Machine-learning estimates, not calculations

estimated HSE06 run on bixbyite In2O3 (space group Ia-3), N on O's site next to Ta on In's site finished: complex binding energy, N_O(-1) + Ta_In(+2) → N_O–Ta_In(+1) = 1.23 eV
ML-HSE06 run on antiferrodistortive SrTiO3, nearest-neighbour configuration of the La_Sr substitutional defect and substitutional Al on the Sr site finished: pair binding energy for a Fermi level at the host's own trapped hole's level = -0.11 eV
ML-estimated r2SCAN run on orthorhombic Si2N2O, Co_i carrying total charge +3 finished: activation energy for migration = 0.69 eV
surrogate HSE06 run on cuprite Cu2O, one F atom in an interstitial position in the first coordination shell of Na occupying one Cu site finished: binding energy with pair and constituents neutral = 0.65 eV
ML-predicted HSE06 run on ZnO, yttrium at the zinc position next to interstitial vanadium finished: binding energy (positive if they attract) (Y_Zn(+1) + vanadium_i(+3) → Y_Zn–vanadium_i(+4)) = -1.43 eV
ML-estimated HSE06 run on β-Ga2O3, nearest-neighbour pair of the Mg-on-Ga substitution and the Na_Ga substitutional defect (remark: shallow levels aren't counted) finished: E(-1/-2) − E_VBM = 1.65 eV
ML-HSE06 run on m-HfO2, Be_Hf-Ni_Hf pair (remark: shallow levels aren't counted) finished: thermodynamic -3/-4 level above the valence band = 2.29 eV
surrogate HSE06 run on rutile GeO2 (space group P42/mnm), Br_O substitutional defect immediately neighbouring one S atom in place of a host O atom finished: binding energy for Br_O(+1) + S_O(0) → Br_O–S_O(+1) = 0.25 eV